Estimates, from a fitted model

Columns: ML-estimated band gap [electron-volts]; ML-estimated thermal conductivity λ [W/(cm K)]
SiS0.02O1.98: 8.39, 0.055
La1.88Dy0.12Ge2Se7: 1.61, 0.0077
Te0.75Ta2.25Br8: 1.14, 0.0067
Nb2BaRb2O7: 3.40, 0.0138
La2BaSe4: 2.19, 0.0107
Rb4Ge(AsK3)4: 0.88, 0.0053
SrBaSi: 0.82, 0.0097
O4P4Os: 3.35, 0.063
Cd2GeSe4: 1.83, 0.0135
CuTl4I6: 2.22, 0.00301
MnCdSi2N4: 3.05, 0.093
In0.39Ga0.61Sb0.72As0.28: 0.45, 0.0425
NbSi2AgO7: 3.51, 0.0160
In0.8Mo0.2Sb2S4Cl (C2/m): 1.63, 0.0086
C16H10O2P2: 2.00, 0.0312
Zn0.81Mg0.19Te: 2.42, 0.0408